Machine-learning estimates, not calculations

Q: What does surrogate HSE06 give for a nearest-neighbor pair of interstitial Cr and a Cd atom occupying a Ga site in wurtzite GaN?
A: The binding energy (attraction positive) for Cd_Ga(-1) + Cr_i(+1) → Cd_Ga–Cr_i(0) is 0.92 eV.

Q: What does ML-predicted r2SCAN give for interstitial barium diffusion in Al2O3 in C2/m (θ-phase, charge +2)?
A: The migration barrier is 1.29 eV.

Q: What does ML-HSE06 give for O on N's site next to interstitial Li in cubic BN?
A: The neutral complex dissociation energy is 2.71 eV.

Q: What does estimated HSE06 give for interstitial Cu directly beside interstitial Si in α-quartz SiO2?
A: The neutral binding energy is 2.97 eV.

Q: What does ML-HSE06 give for a complex of F at a site normally held by P and N at a site normally held by P at nearest-neighbour separation in zinc-blende GaP (remark: shallow levels aren't counted)?
A: The transition level for +1/0 relative to the VBM is 1.06 eV.

Task: estimate the estimated HSE06 result for a single Ta atom replacing Ga and P on the Zn sublattice side by side in crystalline InGaZnO4, with Ga and Zn ordered in rows (remark: shallow levels aren't counted).
Answer: transition level above valence band (+3/+1) 2.91 eV

Q: What does surrogate HSE06 give for the S_O-Zr_In pair in bixbyite In2O3?
A: The complex binding energy with E_F at mid-gap is -0.72 eV.

Q: What does surrogate r2SCAN give for the interstitial Ti atom in charge state +1 in ZnS in F-43m (zinc-blende)?
A: The kinetic barrier to long-range diffusion is 1.39 eV.

Task: estimate the ML-estimated r2SCAN result for Li migration by the vacancy mechanism in Ti in P63/mmc (hcp, on Ti's site, paired with a vacancy of Ti).
Answer: migration barrier 0.76 eV

Q: What does ML-HSE06 give for the Be_C-Bi_C complex in diamond (remark: shallow levels aren't counted)?
A: The ε(0/-1) referenced to the valence band edge is 2.68 eV.

Q: What does ML-estimated HSE06 give for gallium on the phosphorus site next to a lithium interstitial in zinc-blende InP?
A: The neutral-state association energy is 1.09 eV.

Q: What does ML-HSE06 give for zirconium substituting for germanium next to a H_i interstitial in diamond-cubic Ge in Fd-3m?
A: The binding energy (positive if they attract) (Zr_Ge(0) + H_i(-1) → Zr_Ge–H_i(-1)) is 0.54 eV.